Surrogate-model predictions

CuTe(001) [Pmmn]/Rb2P3(111) [Fmmm] interface by estimated r2SCAN+rVV10 (remark: this method failed a lab check: work of separation) → work per unit area to separate the interface into two free surfaces 0.5 J m-2
I4/mcm CoSn2(100) on P-3m1 SrZn2As2(10-11) by estimated r2SCAN+rVV10 (remark: this method failed a lab check: work of separation) → work per unit area to separate the interface into two free surfaces 0.75 J m-2
Os(0001) in contact with CeO2(111) by estimated r2SCAN+rVV10 (remark: this method failed a lab check: a work of adhesion's change between two substrates) → reversible work per unit area to separate the interface into two free surfaces 2.07 J m-2
Hf(0001) in contact with bixbyite-structured In2O3(110) by estimated r2SCAN+rVV10 (remark: this method failed a lab check: a work of adhesion's change between two substrates) → reversible work per unit area to separate the interface into two free surfaces 4.05 J m-2
MoP(0001) [P-6m2]/ThOS(001) [P4/nmm] interface by estimated r2SCAN+rVV10 (remark: this method failed a lab check: work of separation) → work per unit area to separate the interface into two free surfaces 2.6 J m-2
Ni3Sn4(100) [C2/m]/MoTe2(001) [P21/m] interface by estimated r2SCAN+rVV10 → work per unit area to separate the interface into two free surfaces 1.04 J m-2
LaRu2(110) [Fd-3m]/Cu2SnTe3(010) [Imm2] interface by estimated r2SCAN+rVV10 → work per unit area to separate the interface into two free surfaces 1.84 J m-2
FeNi(101) [P4/mmm]/MnAl(001) [P4/mmm] interface by estimated r2SCAN+rVV10 → work per unit area to separate the interface into two free surfaces 4.14 J m-2
Rh(100) [Fm-3m]/Sb2Se3(100) [Pnma] interface by estimated r2SCAN+rVV10 (remark: this method failed a lab check: work of separation) → work per unit area to separate the interface into two free surfaces 2.48 J m-2
NbAs(001) [I41md]/Cu2ZnGeSe4(103) [I-42m] interface by estimated r2SCAN+rVV10 (remark: this method failed a lab check: work of separation) → work per unit area to separate the interface into two free surfaces 2.57 J m-2
NbRuSb(100) [F-43m]/CuI(100) [F-43m] interface by estimated r2SCAN+rVV10 → work per unit area to separate the interface into two free surfaces 1.2 J m-2
Pb(110) [Fm-3m]/NbP(001) [I41md] interface by estimated r2SCAN+rVV10 → work per unit area to separate the interface into two free surfaces 2.54 J m-2
YbSi2(10-11) [P6/mmm]/YMg(100) [Pm-3m] interface by estimated r2SCAN+rVV10 → work per unit area to separate the interface into two free surfaces 2.41 J m-2
SnSe(100) [Pnma]/RbHgF3(110) [Pm-3m] interface by estimated r2SCAN+rVV10 → work per unit area to separate the interface into two free surfaces 0.6 J m-2
Co2FeSi(110) [Fm-3m]/Na2PtO2(001) [Immm] interface by estimated r2SCAN+rVV10 (remark: this method failed a lab check: work of separation) → work per unit area to separate the interface into two free surfaces 1.14 J m-2
Fm-3m Co2MnSi(111) on Cmmm CdUO4(010) by estimated r2SCAN+rVV10 (remark: this method failed a lab check: work of separation) → work per unit area to separate the interface into two free surfaces 2.03 J m-2